Machine-learning estimates, not calculations

| formula | method | remark | W$_{sep}$ [J/m²] |
|---|---|---|---|
| Ga-ended Ti$_2$GaC(0001) (211 MAX structure) covered by chromium(110) | estimated r2SCAN+rVV10 | this method has passed no lab check, and failed one on pairs that react | 3.83 |
| Pm-3n Nb3Sn(111) on Im-3m Mo(100) | estimated r2SCAN+rVV10 | - | 4.65 |
| cubic aluminum arsenide (110) with a cubic VTc(110) overlayer | estimated r2SCAN+rVV10 | this method failed a lab check: work of separation | 2.59 |
| cubic Nb$_3$Te(111) with a hexagonal Pt$_2$Si$_3$(0001) overlayer | estimated r2SCAN+rVV10 | - | 4.33 |
| monoclinic niobium diantimonide (001) with a hexagonal LiPd(10-11) overlayer | estimated r2SCAN+rVV10 | - | 2.19 |
| orthorhombic distrontium silicide (010) with a tetragonal indium(110) overlayer | estimated r2SCAN+rVV10 | this method failed a lab check: work of separation | 1.3 |
| hexagonal molybdenum disulfide (0001) with a cubic ScPd$_3$(111) overlayer | estimated r2SCAN+rVV10 | this method failed a lab check: work of separation | 1.36 |
| cubic ruthenium ditelluride (100) with a rhombohedral nickel subsulfide (10-11) overlayer | estimated r2SCAN+rVV10 | this method failed a lab check: work of separation | 0.84 |
| orthorhombic chrome carbide (100) with a rhombohedral Bi$_4$Se$_3$(0001) overlayer | estimated r2SCAN+rVV10 | - | 2.19 |
| tetragonal hafnium oxide (001) with an orthorhombic zirconium digermanide (010) overlayer | estimated r2SCAN+rVV10 | this method failed a lab check: work of separation | 1.43 |
| tetragonal pentamolybdenum trisilicide (110) with a cubic Ir$_3$Ge$_7$(110) overlayer | estimated r2SCAN+rVV10 | - | 3.54 |
| cubic cesium tellurium chloride (110) with a rhombohedral Pt$_3$Te$_4$(0001) overlayer | estimated r2SCAN+rVV10 | this method failed a lab check: work of separation | 0.18 |
| cubic PrPt$_2$(100) with a hexagonal Nb$_2$AlC(0001) overlayer | estimated r2SCAN+rVV10 | - | 3.95 |
| cubic cadmium sulfide (110) with a tetragonal gold(I) iodide (001) overlayer | estimated r2SCAN+rVV10 | - | 0.2 |
| Pm-3m PdCu3(111) on P-3c1 Mg4Nb2O9(0001) | estimated r2SCAN+rVV10 | this method failed a lab check: work of separation | 0.86 |
| P-4m2 AlInAs2(100) [zincblende (110)] on P42/nmc HfO2(100) | estimated r2SCAN+rVV10 | - | 1.09 |
| orthorhombic zirconium digermanide (001) with a cubic Cu$_3$Au(100) overlayer | estimated r2SCAN+rVV10 | - | 2.71 |
| rhombohedral LiPb(11-20) with an orthorhombic ZrPtGe(001) overlayer | estimated r2SCAN+rVV10 | - | 1.85 |
| sodium chloride (001) (rock salt structure) covered by tin(100) | estimated r2SCAN+rVV10 | this method failed a lab check: a work of adhesion's change between two substrates | 0.28 |
| P4/nmm SrHCl(001) on R-3m RbLuSe2(11-20) | estimated r2SCAN+rVV10 | - | 0.3 |
| tungsten trioxide (010) (monoclinic tungsten trioxide structure) covered by iron(110) | estimated r2SCAN+rVV10 | this method failed a lab check: a work of adhesion's change between two substrates | 1.48 |
| P6/mmm MgB2(10-11) on Pnma BaSi2O5(100) | estimated r2SCAN+rVV10 | this method failed a lab check: work of separation | 0.39 |
| Sb(0001) on Y2Si2O7(110) (thortveitite structure) | estimated r2SCAN+rVV10 | this method failed a lab check: a work of adhesion's change between two substrates | 0.32 |
| cubic cesium lead chloride (100) with a tetragonal Mg$_2$NF(001) overlayer | estimated r2SCAN+rVV10 | - | 0.7 |